| Compound | Space group | Case | Functional | Surface energy per unit area [J/m^2] |
|---|---|---|---|---|
| C5H6BrClN4(110) surface | C2/c, No. 15 | - | ML-r2SCAN+rVV10 | 0.14 |
| ordered CsSr2Mg1.5Hg0.5F9(001) surface | P21, No. 4 | - | ML-r²SCAN | 0.40 |
| RuAl3Ga2(010) surface | Pbcn, No. 60 | - | ML-r²SCAN | 1.36 |
| Hf2Ir3Zn2(100) surface | C2/m, No. 12 | - | ML-r²SCAN | 1.45 |
| PtGaAl4(101) surface | I41/amd, No. 141 | - | ML-r²SCAN | 1.26 |
| K2Pt8As(131) surface | Amm2, No. 38 | - | ML-PBEsol | 1.21 |
| Zr4FePd3(110) surface | I4/mcm, No. 140 | - | ML-r²SCAN | 1.70 |
| CsHSeO3(11-1) surface | P-1, No. 2 | - | ML-r²SCAN | 0.16 |
| Nb6ScSn(110) surface | Pm-3, No. 200 | - | ML-r²SCAN | 2.09 |
| Sr3SnO6(011) surface | P21/c, No. 14 | - | ML-r²SCAN | 0.93 |
| Lu6SeO12(02-27) surface | R-3, No. 148 | - | ML-r²SCAN | 1.22 |
| Ba6O4(GaO3)(NO3) | Pmmn, No. 59 | (011)-oriented surface | ML-r2SCAN+rVV10 | 0.74 |
| Pr2PdGa16(01-12) surface | R3m, No. 160 | - | ML-r²SCAN | 0.72 |
| V2O5(010) surface | Cmcm, No. 63 | - | ML-r²SCAN | 0.19 |
| CdAl4Sb4S(152) surface | Imm2, No. 44 | - | ML-r²SCAN | 0.57 |
| PtTi8As4Te8 | R-3m | (01-15) surface | ML-r²SCAN | 0.47 |